Approximate values: calculated results with some random noise added.

As for an interstitial F atom at the GaP-on-Si(001) interface (1.69×10¹⁴ per cm²), the segregation energy (from the interior of Si) with approximate DFT-HSE06 comes out at about -0.3 eV.
The approximate DFT-HSE06 prediction for the binding energy (positive if they attract) (Li_Ga(0) + Li_Ga(+1) → Li_Ga–Li_Ga(+1)) of a lithium–lithium defect pair (Li_{Ga}–Li_{Ga}) in beta-Ga2O3 (#12) (remark: the host may rearrange around Li_Ga–Li_Ga(+1)) is 2.12 eV.
For silicon substituting for aluminum (Si_{Al}) in zinc-blende AlAs (#216) (remark: at or just beyond a band edge in HSE06), approximate DFT-HSE06 gives the transition level above valence band (+1/-1) as 2.70 eV.
Turning to the 2D heterostructure WSTe/phosphorene, the approximate r2SCAN+rVV10 with HSE06 band edges electron barrier from the lower sheet into the upper amounts to 0.60 eV.
The entry for a silicon–vacancy defect pair (Si_{Sc}–V_{O}) in cubic Sc2O3 (#206) records the approximate DFT-HSE06 transition level above valence band (-1/-3) as 4.3 eV.
Next is B on C's site next to a vacancy of C in C (Fd-3m), where approximate DFT-r2SCAN puts the binding energy (positive if they attract) (B_C(-1) + v_C(0) → B_C–v_C(-1)) at 1.13 eV.
Using approximate DFT-r2SCAN, we find that the migration barrier (within the (0 0 1) plane) for Ag migration by the interstitial mechanism in AlN (P63mc, wurtzite, charge +1) is 0.21 eV.
The approximate DFT-r2SCAN metastable transition level above valence band (+3/+2) for carbon substituting for oxygen (C_{O}) in c-In2O3 is about 0.74 eV.
With approximate DFT-HSE06, the transition level above valence band (+1/0) for N on O's site next to interstitial H in alpha-quartz SiO2 (P3221) is 1.3 eV.
Approximate DFT-r2SCAN predicts the lowest energy found relative to the nearest pair (charge -1, 3.94 Å apart) for Al on Ga's site next to N on O's site in InGaZnO4 (P2/m, an ordered alloy) to be 0.02 eV.
If approximate DFT-r2SCAN is used for migration of the Ag_{Rh}–V_{Rh} pair in fcc Rh, the resulting activation energy of diffusion is about 3.4 eV.
Modelling the Al0.875In0.125N/GaN interface, pseudomorphic on AlN(0001) (remark: this method failed a lab check: barrier for holes) with approximate HSE06 + SOC, one finds that the hole barrier from the first layer into the second is -0.69 eV.
With exchange and correlation described by approximate r2SCAN (Ansatz, on a learned potential's structure, mesh ang: 32), the segregation energy per defect for a (10-12) grain boundary in Ru with C in hole 3 and B for its roomy atom, in a 2-fold cell is -0.41 eV.
Q: What is the approximate DFT-r2SCAN unrelaxed work of separation for FeZn on amorphous ZrO2 (remark: a learned potential made the glass)? A: about 0.4 J/m².
The entry for the Si/amorphous Hf0.50Si0.50 interface (sample 3) with In in place of Si at site 2 of layer 2 (neighboring atoms: 1 Hf and 4 Si) records the approximate HSE06 + SOC shift of the electron barrier as about 0.2 eV.
This section concerns Ca on Ga's site next to P on N's site in wurtzite GaN (P63mc) (remark: Ca_Ga–P_N can rearrange into a lower defect), whose metastable transition level above valence band (+2/+1) in approximate DFT-HSE06 is 0.22 eV.
The approximate DFT-r2SCAN result for the vacancy formation energy of Sn migration by the vacancy mechanism in Ni (Fm-3m, fcc, on Ni's site, paired with a vacancy of Ni) is 2.0 eV.
The approximate DFT-HSE06 result for the binding energy (positive if they attract) (between neutral defects) of a carbon–hafnium defect pair (C_{O}–Hf_{Si}) in quartz (SiO2) (#154) is -0.5 eV.
